Surrogate-model predictions

P4132 Nb3Al2C(100) on I4/m Ti5Se4(100) by ML-estimated r²SCAN+rVV10 => ideal work of separation 1.6 J/m2
cesium zirconium chloride (111) on Cu2MgSiS4(010) by ML-estimated r²SCAN+rVV10 => ideal work of separation 0.3 J/m2